Machine-learning estimates for possibly hypothetical materials

Compound & Symmetry & System & Functional & Remark & Result \\
\hline
α-Ga$_{2}$O$_{3}$(0001) with a TiZn$_{3}$ overlayer & - & - & ML-r²SCAN with HSE06 band edges & this method failed a lab check & Φ$_{Bn}$ 0.24 eV \\
SrB$_{2}$O$_{4}$ & Pbcn & (001)-oriented surface & ML-DFT (r2SCAN) & - & ionization potential 6.13 eV \\